Neural-network predictions for possibly hypothetical materials

Formula; Symmetry; Case; Functional; Result
monoclinic MnNbAlFe₃Ni₃; P2₁/c; -; ML-DFT (r2SCAN); lateral contraction ratio ν 0.310
tetragonal Cd₃MgS₄; I4̄2m; -; ML-HSE06+D3; average speed of sound 2.31 km s⁻¹
orthorhombic AuAlSe₂; Ibam; -; ML-r²SCAN+rVV10 shifted to the HSE06 gap; birefringence (λ = 589 nm) 0.28
ScRhNi4Ag2; P4/mmm; -; ML-DFT (r2SCAN); universal anisotropy index A^U 0.86
orthorhombic CaNb₂N₄; Cmcm; -; ML-DFT (r2SCAN); electronic polarisability 15.8 Å³ per formula unit
P63/mmc TaS2(0001) on I4/m Ta4N5(001); -; -; ML-r²SCAN+rVV10; contact potential difference Φ(TaS₂) − Φ(Ta₄N₅) 3.15 eV
tetragonal RbKUO₄; I4mm; -; ML-hybrid DFT (HSE06); predicted minimum direct band gap 4.10 eV
tetragonal MnAg₃Au₁₂; P4/mmm; -; ML-DFT (r2SCAN); energy of the lowest-lying plasmon 18.6 eV
Mn5Co4Ru; P4/mmm; -; ML-DFT (r2SCAN); reflectance R(λ_dip) 45.6 %
MgYCuO3Cl; P4/nmm; at 300 K; ML-DFT (r2SCAN); c-axis phonon thermal conductivity k_ph 1.12 W/mK
orthorhombic K₂NiSb₂; Cmcm; -; ML-r²SCAN+rVV10 and r²SCAN; electron Fröhlich coupling constant 0.97
monoclinic Ca₃Be₃Si₂Sn₄As₁₂; C2; -; ML-DFT (r2SCAN); vib. free energy (298 K) -15 meV per atom